Surrogate-model predictions

Within ML-predicted r2SCAN+rVV10, P42/mnm V8N(110) on P63/mmc MnSb(10-10) is found to have a work of separation of 3 J m-2.

Within ML-predicted r2SCAN+rVV10, I4/mmm NbPd3(001) on P63/mmc RhTe(10-10) is found to have a work of separation of 3.3 J m-2.

ZrS$_{3}$(001) with a MgSb$_{2}$O$_{6}$(001) overlayer was studied in ML-predicted r2SCAN+rVV10, where its work of separation equals 0.3 J m-2.

Within ML-predicted r2SCAN+rVV10, R-3m Pt3Te4(0001) on Im-3m Na(110) is found to have a work of separation of 1 J m-2.

Ba$_{4}$Sb$_{2}$O(001) with a TiRe(111) overlayer was studied in ML-predicted r2SCAN+rVV10 (remark: this method failed a lab check: work of separation), where its work of separation equals 1.7 J m-2.

BiInO$_{3}$(100) with a NbB$_{2}$(11$\bar{2}$0) overlayer was studied in ML-predicted r2SCAN+rVV10 (remark: this method failed a lab check: work of separation), where its work of separation equals 2.3 J m-2.

I4/mcm Fe2B(101) on P-3m1 CaZn2As2(10-11) was studied in ML-predicted r2SCAN+rVV10 (remark: this method failed a lab check: work of separation), where its work of separation equals 1.6 J m-2.

CaI$_{2}$(0001) with a hexagonal Co(10$\bar{1}$0) overlayer was studied in ML-predicted r2SCAN+rVV10 (remark: this method failed a lab check: work of separation), where its work of separation equals 0.4 J m-2.